Estimated by a model fitted to DFT

Crystal & Functional & Remark & Result \\
\hline
Pd$_{20}$Te$_7$(01-12)/K$_2$HgO$_2$(001) stack & ML-predicted r2SCAN+rVV10 & this method failed a lab check: work of separation & separation work 0.55 J m-2 \\
Sn(101)/VN(100) stack & ML-predicted r2SCAN+rVV10 & - & separation work 0.89 J m-2 \\
Ta(110)/ZrGe$_2$(010) stack & ML-predicted r2SCAN+rVV10 & - & separation work 4.76 J m-2 \\
ZrN(100)/SnO$_2$(100) stack & ML-predicted r2SCAN+rVV10 & this method failed a lab check: work of separation & separation work 2.54 J m-2 \\
Sb$_2$Te(0001)/FeNi$_3$(111) stack & ML-predicted r2SCAN+rVV10 & - & separation work 1.76 J m-2 \\
SrTl(111)/TaB$_2$(0001) stack & ML-predicted r2SCAN+rVV10 & - & separation work 2.47 J m-2 \\
LaYO$_3$(110)/SrBiO$_3$(011) stack & ML-predicted r2SCAN+rVV10 & - & separation work 1.94 J m-2 \\
Al(111)/KErTe$_2$(10-14) stack & ML-predicted r2SCAN+rVV10 & this method failed a lab check: work of separation & separation work 0.57 J m-2 \\
TiAl$_3$(112)/Ag$_2$ZnSnS$_4$(103) stack & ML-predicted r2SCAN+rVV10 & this method failed a lab check: work of separation & separation work 1.86 J m-2 \\
ZnAl$_2$Se$_4$(100)/PdS$_2$(001) stack & ML-predicted r2SCAN+rVV10 & - & separation work 0.21 J m-2 \\
Ti$_5$Al$_2$C$_3$(0001)/Al(111) stack & ML-predicted r2SCAN+rVV10 & - & separation work 3.49 J m-2 \\
WTe$_2$(001)/AlGaN$_2$(010) [wurtzite (10-10)] stack & ML-predicted r2SCAN+rVV10 & this method failed a lab check: work of separation & separation work 0.44 J m-2 \\
BeTe(111)B/Sr$_2$NI(0001) stack & ML-predicted r2SCAN+rVV10 & - & separation work 0.17 J m-2 \\
PdCoO$_2$(0001)/MgWO$_4$(110) stack & ML-predicted r2SCAN+rVV10 & this method failed a lab check: work of separation & separation work 1.61 J m-2 \\
interface between Ni(111) and Ru-terminated RuSi(111) & ML-predicted r2SCAN+rVV10 & this method has passed no lab check, and failed one on pairs that react & ideal work of separation (W$_{sep}$) 3.71 J m-2 \\
VN(100)/ScSe(100) stack & ML-predicted r2SCAN+rVV10 & - & separation work 1.18 J m-2 \\
SiGe(110)/Mg$_3$Sb$_2$(0001) stack & ML-predicted r2SCAN+rVV10 & - & separation work 1.14 J m-2 \\
interface between Sr(111) and MgB-terminated MgB$_2$(10−14) & ML-predicted r2SCAN+rVV10 & this method has passed no lab check, and failed one on pairs that react & ideal work of separation (W$_{sep}$) 1.68 J m-2 \\
MnPt(110)/Ti$_6$Ge$_5$(010) stack & ML-predicted r2SCAN+rVV10 & - & separation work 3.34 J m-2 \\
Ta(110)/Ti$_3$AlN(100) stack & ML-predicted r2SCAN+rVV10 & - & separation work 3.83 J m-2 \\
ZrSiSe(001)/HfC(100) stack & ML-predicted r2SCAN+rVV10 & - & separation work 0.63 J m-2 \\
interface between La(111) and Mo$_2$N(001) & ML-predicted r2SCAN+rVV10 & this method has passed no lab check, and failed one on pairs that react & ideal work of separation (W$_{sep}$) 2.75 J m-2 \\
interface between Sb(0001) and YVO$_4$(110) & ML-predicted r2SCAN+rVV10 & this method failed a lab check: a work of adhesion's change between two substrates & ideal work of separation (W$_{sep}$) 0.28 J m-2 \\
ZrB$_{12}$(111)/Ta$_4$AlC$_3$(0001) stack & ML-predicted r2SCAN+rVV10 & - & separation work 7.34 J m-2 \\